Estimates for ideal, clean interfaces

ML-estimated r²SCAN+rVV10 gives Fd-3m SrPd2(111) on Fm-3m ZrO2(111) (remark: this method failed a lab check: work of separation) an ideal work of separation of 1.19 J m⁻².

ML-estimated r²SCAN+rVV10 gives Nb4AlC3(0001)/BaSnO3(110) (remark: this method failed a lab check: work of separation) an ideal work of separation of 3.19 J m⁻².

ML-estimated r²SCAN+rVV10 predicts that MgAl2Se4(0001)/BP(111)B has an ideal work of separation of 0.22 J m⁻².

ML-estimated r²SCAN+rVV10 gives R-3m PdCoO2(0001) on Fm-3m YH2(111) an ideal work of separation of 4.76 J m⁻².

ML-estimated r²SCAN+rVV10 gives PtSi(100)/Th(111) an ideal work of separation of 3.59 J m⁻².

ML-estimated r²SCAN+rVV10 predicts that NbC(110) with an AgMg(110) overlayer (remark: this method has passed no lab check, and failed one on pairs that react) has an ideal work of separation of 2.6 J m⁻².

ML-estimated r²SCAN+rVV10 predicts that Ta2GaC(0001)/CaWO4(101) (remark: this method failed a lab check: work of separation) has an ideal work of separation of 1.05 J m⁻².

ML-estimated r²SCAN+rVV10 gives AlPO4(0001)/BeO(11-20) an ideal work of separation of 0.92 J m⁻².

ML-estimated r²SCAN+rVV10 predicts that P-4m2 AlInP2(112) [zincblende (110)] on Fm-3m HgF2(110) has an ideal work of separation of 2.7 J m⁻².

ML-estimated r²SCAN+rVV10 gives R-3m PtCoO2(0001) on R-3 BiI3(0001) (remark: this method failed a lab check: work of separation) an ideal work of separation of 1.68 J m⁻².

ML-estimated r²SCAN+rVV10 gives LaNi2(110)/Cu(110) an ideal work of separation of 3.59 J m⁻².

ML-estimated r²SCAN+rVV10 predicts that Fm-3m CoSi2(110) on I4/mcm W2B(001) has an ideal work of separation of 5 J m⁻².